# Output of a DFT surrogate (not simulated directly)

[ML-optB86b-vdW] Cd2ZnS3 (Cmc21): estimated energy gap = 1.32 eV
[ML-r2SCAN] ZrCaSi₃N₆ (#9): estimated energy gap = 3.10 eV
[ML-r2SCAN] Ga₉Zr₂Sc (#123): estimated energy gap = 0.00 eV
[ML-r2SCAN] Na2Ag5Zn5 (Pmmm): estimated energy gap = 0.00 eV
[ML-r2SCAN] CoFeCaB₂ (#119): estimated energy gap = 0.00 eV
[ML-r2SCAN] Pd₆ScNaSi (#216): estimated energy gap = 0.00 eV
[ML-r2SCAN] Sr3Ga3Si (C2/m): estimated energy gap = 0.00 eV
[ML-r2SCAN] SrW2O5 (C2/m): estimated energy gap = 0.00 eV